Estimates, from a fitted model

For each compound: ML-estimated conduction-band effective mass [m₀]; ML-estimated bulk modulus [GPa]; ML-estimated dielectric constant; ML-estimated highest Γ-point phonon frequency [cm⁻¹]
cadmium gallium phosphide (Cd6GaP5) | 0.084 64 18.3 320
Nd4O3N2 | 0.73 120 28.0 540
silver selenide (AgSe) | 0.287 41 15.9 200
GaGe3N5 | 0.248 160 9.9 900
HfF3 | 1.26 59 7.0 570
lead tin sulfide (Pb0.96Sn0.04S) | 0.092 53 232 78
indium hydride (InH2) | 0.360 16 10.8 1900
Cs2GeP2 | 0.82 18 10.2 430
La2CdIrS6 | 0.80 80 17.4 370
GaAs0.4Sb0.6 | 0.0401 65 15.0 260
rubidium indium rhenium oxide (RbInRe2O6) | 2.14 120 18.9 760
CsAuI4 (P21/c) | 1.00 11 7.7 190
barium nickel platinum sulfide (Ba2Ni2PtS6) | 1.41 49 14.8 380